README: all listed values are machine-learned estimates of what the stated method would give and should not be cited as calculations or measurements. Some random noise has been added.

Question: For TiN(001) on MgTiO3(10-14) (ilmenite type) with 5.3 atoms/nm² of B trapped beneath the film (remark: this method failed a lab check: a work of adhesion's change between two substrates), what is the work of adhesion (energy per area to part the interface into relaxed surfaces, leaving the impurity where the energy is lower) in ML-r²SCAN+rVV10? Answer: 1.2 J/m2.
Property: interface segregation energy (referenced to the dopant inside the semiconductor, negative if the best interface site attracts it); system: the Si-on-Ge substitution at the boundary between Ge(111) and a film of Cr3Ge (remark: an idealized interface); ML-r2SCAN value: about -1.1 eV.
This section concerns the nearest-neighbour configuration of a vacancy left by a missing Mo atom and one Si atom in place of a host Mo atom in MoS2 monolayer, whose neutral-state binding energy in ML-HSE06 is 1.3 eV.
The table lists the ML-r²SCAN+rVV10 impurity-modified work of separation for Cr(110) bonded to SiO2(101) (α-cristobalite structure) with an amount of P equivalent to 1/2 ML in between (remark: this method failed a lab check: a work of adhesion's change between two substrates) as about 0.45 J/m2.
We report the ML-r2SCAN energy of segregation (dopant at the optimal interface site minus dopant in the semiconductor) for an extra O atom between lattice sites at the interface between YGe and Si(111) (remark: an idealized interface) as -2.4 eV.
Our ML-HSE06 estimate of the neutral-interstitial binding energy for the complex formed when one F atom in an interstitial position joins a monovacancy with two As substituted in its first shell in α-Ge is 1.5 eV.
